Surrogate-model predictions

{"compound": "monoclinic HfO2", "space_group": "P21/c", "system": "Mn on Hf's site next to N on O's site", "method": "ML-estimated DFT-HSE06", "E_b (energy cost of separating the pair) for Mn_Hf′ + N_O′ -> (Mn_Hf–N_O)′′ [eV]": 0}